These calculated values have been blurred a little, so none is exact.

Our approximate r²SCAN estimate of the band line-up shift (Si0.75Ge0.25 minus Si) for N incorporated on Ge or Si sites at the boundary between the Si0.75Ge0.25 layer and the underlying Si(001) (0.84×10¹⁴ per cm²) (remark: another sort of site lies lower; the alloy is an ordered stand-in; a nearly equal site gives another shift) is about 0.00 eV.
In this work, the band line-up shift (Si0.5Ge0.5 minus Si) for interstitial O at the Si0.5Ge0.5/Si(001) interface (1.69×10¹⁴ per cm²) (remark: the alloy is an ordered stand-in) at the approximate HSE06 level is 0.1 eV.
In this work, the band line-up shift (Si0.75Ge0.25 minus Si) for N incorporated on Ge or Si sites at the boundary between the Si0.75Ge0.25 layer and the underlying Si(001) (1.69×10¹⁴ per cm²) (remark: another sort of site lies lower; the alloy is an ordered stand-in; a nearly equal site gives another shift) at the approximate r²SCAN level is 0.07 eV.
Approximate HSE06 band line-up shift (Si0.5Ge0.5 minus Si) for Sn incorporated on Ge or Si sites at the boundary between the Si0.5Ge0.5 layer and the underlying Si(110) (1.19×10¹⁴ per cm²) (remark: the alloy is an ordered stand-in): 0.01 eV.
We consider phosphorus substituted for nitrogen at the interface of In0.25Ga0.75N grown on GaN(0001) (2.85×10¹⁴ per cm²), for which the approximate r²SCAN shift of the VBO and CBO (In0.25Ga0.75N − GaN) is about -0.16 eV.
For substitutional Se on the Ge site at the GaAs/Ge(001) interface (1.55×10¹⁴ per cm²), the band line-up shift (GaAs minus Ge) at the approximate HSE06 level of theory is 0.40 eV.
For P in place of Sb at the interface of InAs on GaSb(001) (1.33×10¹⁴ per cm²), the shift of the VBO and CBO (InAs − GaSb) at the approximate HSE06 level of theory is about 0.0 eV.
Turning to the Ge/Si0.25Ge0.75(001) heterojunction with an interfacial Ge or Si atom replaced by Sn (1.59×10¹⁴ per cm²) (remark: the alloy is an ordered stand-in), the approximate r²SCAN shift in band alignment of germanium with respect to Si0.25Ge0.75 amounts to 0.0 eV.
The value we adopt for the approximate HSE06 shift in band alignment of silicon with respect to Si0.75Ge0.25 of the O interstitial at the interface between the Si layer and the underlying Si0.75Ge0.25(001) (1.66×10¹⁴ per cm²) (remark: the alloy is an ordered stand-in; a nearly equal site gives another shift) is about -0.07 eV.
With approximate HSE06, the shift of the VBO and CBO (AlAs − GaAs) for oxygen substituted for arsenic at the interface of AlAs grown on GaAs(001) (1.56×10¹⁴ per cm²) (remark: a nearly equal site gives another shift) is about 0.0 eV.
Approximate r²SCAN | Sc replacing Ga or In at the interface of In0.5Ga0.5As grown on InP(001) (0.72×10¹⁴ per cm²) | shift of the VBO and CBO (In0.5Ga0.5As − InP) | about 0.00 eV
With exchange and correlation described by approximate HSE06, the shift of the VBO and CBO (Al0.25Ga0.75N − GaN) for Cl as an interstitial at the interface of Al0.25Ga0.75N on GaN(0001) (2.85×10¹⁴ per cm²) (remark: a nearly equal site gives another shift) is about 1.16 eV.
For the shift of the VBO and CBO (In0.5Al0.5As − In0.5Ga0.5As) for B substituting for Al, Ga or In at the In0.5Al0.5As/In0.5Ga0.5As(001) interface (0.72×10¹⁴ per cm²), the approximate r²SCAN value is about 0.00 eV.
The table lists the approximate r²SCAN shift of the VBO and CBO (Al0.25Ga0.75As − GaAs) for B in place of Al or Ga at the interface of Al0.25Ga0.75As on GaAs(001) (1.56×10¹⁴ per cm²) as 0.0 eV.
Density functional theory with approximate HSE06 puts the shift of the VBO and CBO (In0.25Ga0.75As − GaAs) for Sc replacing Ga or In at the interface of In0.25Ga0.75As grown on GaAs(001) (1.56×10¹⁴ per cm²) at about 0.0 eV.
According to approximate r²SCAN, the shift of the VBO and CBO (Al0.5Ga0.5As − GaAs) for Fe in place of Al or Ga at the interface of Al0.5Ga0.5As on GaAs(001) (1.56×10¹⁴ per cm²) equals 0.04 eV.
Based on approximate HSE06, the shift of the VBO and CBO (In0.5Al0.5As − InP) for Sb replacing As or P at the interface of In0.5Al0.5As grown on InP(001) (1.43×10¹⁴ per cm²) is estimated at 0.00 eV.
The approximate HSE06 shift of the VBO and CBO (Al0.25Ga0.75N − GaN) for Mn replacing Al or Ga at the interface of Al0.25Ga0.75N grown on GaN(0001) (2.85×10¹⁴ per cm²) is 0.11 eV.
